Surrogate-model predictions

| Compound | Theory | Remark | W_sep [J m-2] |
|---|---|---|---|
| I4/mcm Mo5Si3(101) on I4/mcm Pt3Ge(101) | ML-predicted r2SCAN+rVV10 | - | 3.82 |
| B35 CoSn (0001)/cubic CaTe (100) interface | ML-predicted r2SCAN+rVV10 | this method failed a lab check: work of separation | 1.05 |
| tetragonal PdHg (111)/CrSi2-type TaGe2 (0001) interface | ML-predicted r2SCAN+rVV10 | - | 2.65 |
| tetragonal TiAlN2 (110) [rock salt (100)]/cubic RbCl (100) interface | ML-predicted r2SCAN+rVV10 | this method failed a lab check: work of separation | 0.36 |
| fluorite-type PtIn2 (111)/cubic SrF2 (110) interface | ML-predicted r2SCAN+rVV10 | this method failed a lab check: work of separation | 0.61 |
| Rh (001)/Ti-terminated Ti2SnC (0001) interface | ML-predicted r2SCAN+rVV10 | this method has passed no lab check, and failed one on pairs that react | 6.25 |
| orthorhombic PtSi (101)/NaCl-type LiI (111) interface | ML-predicted r2SCAN+rVV10 | this method failed a lab check: work of separation | 0.55 |
| C49 ZrSi2 (010)/tetragonal FePt (001) interface | ML-predicted r2SCAN+rVV10 | - | 5.12 |
| tetragonal InGaP2 (100) [zincblende (110)]/tetragonal Pb2ZrTiO6 (110) [perovskite (100)] interface | ML-predicted r2SCAN+rVV10 | - | 0.79 |
| Pm-3m TbMg(110) on P63/mmc Lu(10-10) | ML-predicted r2SCAN+rVV10 | - | 2.05 |
| Cmcm ZrTe5(010) on Im-3m Ta(111) | ML-predicted r2SCAN+rVV10 | - | 2.17 |
| orthorhombic Mo2C (010)/cubic LaPb3 (110) interface | ML-predicted r2SCAN+rVV10 | - | 2.39 |
| Ba(110) on VSi2(11−21) (C40 structure) | ML-predicted r2SCAN+rVV10 | this method has passed no lab check, and failed one on pairs that react | 1.74 |
| Ni (001)/Ti-terminated Ti5Si3 (10−11) interface | ML-predicted r2SCAN+rVV10 | this method has passed no lab check, and failed one on pairs that react | 4.48 |
| R-3m RbNdSe2(10-11) on Fm-3m SrS(100) | ML-predicted r2SCAN+rVV10 | - | 0.29 |
| trigonal CaZn2As2 (10-11)/trigonal Se (10-10) interface | ML-predicted r2SCAN+rVV10 | - | 0.48 |
| Im-3m Fe(110) on P213 RuGe(100) | ML-predicted r2SCAN+rVV10 | this method failed a lab check: work of separation | 3.73 |
| cubic TaN (100)/simple cubic Po (100) interface | ML-predicted r2SCAN+rVV10 | - | 1.19 |
| Pmmn CuTe(001) on I4/mmm Hf3Te2(001) | ML-predicted r2SCAN+rVV10 | - | 0.32 |
| monoclinic NdSe2 (100)/tetragonal PrOCl (001) interface | ML-predicted r2SCAN+rVV10 | - | 0.8 |
| hexagonal V2AlC (10-10)/monoclinic Ta2O5 (110) interface | ML-predicted r2SCAN+rVV10 | this method failed a lab check: work of separation | 1.35 |
| cubic Nb3Sn (111)/α-Ga (001) interface | ML-predicted r2SCAN+rVV10 | - | 3.6 |
| orthorhombic GeF2 (100)/orthorhombic MgSiN2 (010) interface | ML-predicted r2SCAN+rVV10 | - | 1.36 |
| Cu3Au-type NbIr3 (111)/cubic ZrIr3 (111) interface | ML-predicted r2SCAN+rVV10 | - | 6.25 |